Estimated by a model fitted to DFT

SrF2(110) with a PtSn2(111) overlayer
functional: ML-predicted r²SCAN+rVV10
remark: this method failed a lab check: work of separation
work of separation: 0.42 J/m²

CrB(010) with a BaMoO3(100) overlayer
functional: ML-predicted r²SCAN+rVV10
work of separation: 5.63 J/m²

I4/mmm Ba4Sb2O(001) on P42/nmc ZrO2(001)
functional: ML-predicted r²SCAN+rVV10
work of separation: 0.74 J/m²

Sn(101) with a Co2MnSi(110) overlayer
functional: ML-predicted r²SCAN+rVV10
work of separation: 2.38 J/m²

Pm-3n Nb3Te(110) on C2221 Y3TaO7(100)
functional: ML-predicted r²SCAN+rVV10
remark: this method failed a lab check: work of separation
work of separation: 2.37 J/m²

TiS2(0001) with a Fe(110) overlayer
functional: ML-predicted r²SCAN+rVV10
remark: this method failed a lab check: work of separation
work of separation: 2.03 J/m²

ScPt3(100) with a SrAg5(10-10) overlayer
functional: ML-predicted r²SCAN+rVV10
work of separation: 2.84 J/m²

VTc(111) with a Pb(100) overlayer
functional: ML-predicted r²SCAN+rVV10
work of separation: 2.68 J/m²

RbI(110) with a Cu(111) overlayer
functional: ML-predicted r²SCAN+rVV10
remark: this method failed a lab check: work of separation
work of separation: 0.45 J/m²

Ge4As2Te7(0001) with a ThNi2(0001) overlayer
functional: ML-predicted r²SCAN+rVV10
remark: this method failed a lab check: work of separation
work of separation: 2.08 J/m²

DyH2(111) with a ZrN(100) overlayer
functional: ML-predicted r²SCAN+rVV10
work of separation: 1.58 J/m²

NbB2(0001) with a PtTe2(0001) overlayer
functional: ML-predicted r²SCAN+rVV10
work of separation: 2.33 J/m²

NbB(111) with a Co2Si(001) overlayer
functional: ML-predicted r²SCAN+rVV10
work of separation: 4.39 J/m²

SrMg2Bi2(0001) with a Re(10-11) overlayer
functional: ML-predicted r²SCAN+rVV10
remark: this method failed a lab check: work of separation
work of separation: 1.86 J/m²

MoSe2(0001) with a Ge2Sb2Te5(0001) overlayer
functional: ML-predicted r²SCAN+rVV10
work of separation: 0.27 J/m²

Sb2Te3(0001) with a SrTl(111) overlayer
functional: ML-predicted r²SCAN+rVV10
remark: this method failed a lab check: work of separation
work of separation: 1.03 J/m²

Fm-3m KBr(100) on Fm-3m PbSe(100)
functional: ML-predicted r²SCAN+rVV10
work of separation: 0.24 J/m²

BaSrTi2O6(110) [perovskite (100)] with a TiO2(112) [I4_1/amd] overlayer
functional: ML-predicted r²SCAN+rVV10
work of separation: 1.62 J/m²

IrGe(011) with a CuAu3(100) overlayer
functional: ML-predicted r²SCAN+rVV10
work of separation: 2.57 J/m²

Mg3Nb6O11(0001) with a NdB6(111) overlayer
functional: ML-predicted r²SCAN+rVV10
remark: this method failed a lab check: work of separation
work of separation: 1.47 J/m²

Ti3O(0001) with a V6C5(0001) overlayer
functional: ML-predicted r²SCAN+rVV10
work of separation: 6.47 J/m²

Hf(0001)/B-terminated W2B(001) (CuAl2 structure) interface
functional: ML-predicted r²SCAN+rVV10
remark: this method has passed no lab check, and failed one on pairs that react
work of separation: 4.85 J/m²

AlGaN2(010) [wurtzite (10-10)] with a Rb2PtS2(011) overlayer
functional: ML-predicted r²SCAN+rVV10
work of separation: 0.55 J/m²

TlInSe2(211) with a Cd(0001) overlayer
functional: ML-predicted r²SCAN+rVV10
remark: this method failed a lab check: work of separation
work of separation: 0.58 J/m²

Hf3Si2(100) with a Cr2AlC(0001) overlayer
functional: ML-predicted r²SCAN+rVV10
work of separation: 4.27 J/m²

TiO2(101) [I4_1/amd] with a hexagonal NbN(10-11) overlayer
functional: ML-predicted r²SCAN+rVV10
remark: this method failed a lab check: work of separation
work of separation: 2.45 J/m²

I4/mmm Hf3Te2(001) on Pnma Ca2Sn(001)
functional: ML-predicted r²SCAN+rVV10
remark: this method failed a lab check: work of separation
work of separation: 0.63 J/m²

Rh2P(100) with a ZrTe3(001) overlayer
functional: ML-predicted r²SCAN+rVV10
work of separation: 2.29 J/m²

Cu2S(102) with a TcP3(100) overlayer
functional: ML-predicted r²SCAN+rVV10
work of separation: 1.03 J/m²

tetragonal MoO2(101) with a Mo5Ge3(101) overlayer
functional: ML-predicted r²SCAN+rVV10
work of separation: 2.76 J/m²

ilmenite-type CaSnO3(0001) with a NbIr3(100) overlayer
functional: ML-predicted r²SCAN+rVV10
remark: this method failed a lab check: work of separation
work of separation: 1.18 J/m²

Pt3Sn(111)/NbSi2(0001) (C40 structure) interface
functional: ML-predicted r²SCAN+rVV10
remark: this method has passed no lab check, and failed one on pairs that react
work of separation: 3.78 J/m²